triclinic C12Li10MgN6O3 (P-1, no. 2)
functional: ML-r²SCAN+rVV10
electron effective mass: 3.3 electron masses

NH4BePO4 (Pna21)
functional: ML-r2SCAN
static dielectric constant: 5.99

interface between Sc2Pt and gallium nitride (0001)
functional: ML-r²SCAN with HSE06 band edges
remark: this method failed a lab check
electron barrier: 0.73 eV

rhombohedral HgBeSe2 (R3m, no. 160)
functional: ML-HSE06
electronic permittivity: 7.55

tetragonal Mg5OS4 (I-4m2, no. 119)
functional: ML-r²SCAN+rVV10
remark: without LO-TO splitting
highest zone-center phonon: 507 cm⁻¹

rhombohedral YCsLi2Br6 (R3, no. 146)
functional: ML-r²SCAN+rVV10
predicted band gap: 4.79 eV

amorphous As46Y38Sc16 oxide
functional: an ML model of a learned potential
density: 4.41 g/cm³

Pt host with Nb solute at T = 650 K
functional: ML-r2SCAN
free energy of segregation to grain boundaries: -0.06 eV

rhombohedral RhNiSrMg (R3m, no. 160)
functional: ML-r²SCAN+rVV10
bulk modulus: 55 GPa

Be4FeO5 (C2/m)
functional: ML-r2SCAN
formation energy: -2.53 eV per atom

monoclinic VFeO4(11-1) surface (P21/c, no. 14)
functional: ML-r²SCAN+U
surface energy: 0.49 J/m²

Cmcm ZrSi2(010) on F-43m AlSb(110)
functional: ML-r²SCAN+rVV10
remark: this method failed a lab check
work of separation: 1.71 J/m²

orthorhombic Sn2Ag3Mg(111) surface (Cmcm, no. 63)
functional: ML-r2SCAN
work function: 4.17 eV

triclinic PuTe4Br5(110) surface (P-1, no. 2), from the bulk band edges
functional: ML-r²SCAN+rVV10
ionization energy: 6.13 eV

tetragonal ordered ZnSn0.5Si0.5P2 (I-4, no. 82), interchange of one Sn atom and one Si atom, charge: 0
functional: ML-r2SCAN
energy to exchange two nearby atoms: 0.13 eV

tetragonal Bi2TiZr2Sc (I4mm, no. 107)
functional: ML-r2SCAN
plasma frequency: 2.39 eV

monoclinic Al4GaAgTe8 (C2, no. 5)
functional: ML-r²SCAN+rVV10
mean lattice thermal conductivity with one isotope of each element at 300 K by the Boltzmann equation in r2SCAN: 2.79 W/(m K)

interface between ScPt and 3C-SiC (110)
functional: ML-r²SCAN with HSE06 band edges
remark: this method failed a lab check
electron barrier: 0.70 eV

glassy silicon aluminum hafnium zirconium oxynitride (Al/(Si+Al+Hf+Zr) = 0.29, Hf/(Si+Al+Hf+Zr) = 0.24, Zr/(Si+Al+Hf+Zr) = 0.1, N/(N+O) = 0.5)
functional: ML-r²SCAN+rVV10
remark: a learned potential made the glass
density: 5.18 g/cm³

triclinic KBa8Cu3As7O32S (P1, no. 1)
functional: ML-r²SCAN+U
remark: without LO-TO splitting
highest zone-center phonon: 1100 cm⁻¹

hexagonal Ru (P6/mmm, no. 191), dilute Mg dopant
functional: ML-r2SCAN
heat of solution from its element: 0.84 eV

Li4InSbO6 (P3)
functional: ML-r2SCAN
formation energy: -1.99 eV per atom

monoclinic TiHSeCl (P21, no. 4)
functional: ML-r²SCAN+rVV10
hole mass: 1.12 m_e

tetragonal SnInCuTe4 (I-4, no. 82)
functional: ML-r2SCAN
electron effective mass: 0.34 electron masses